Learned estimates of DFT results for materials that may not exist (not first-principles results).

formula	symmetry	functional	largest clamped film e31f [C/m²]
N8OSi6Sr	Imm2, #44	ML-r2SCAN	1.33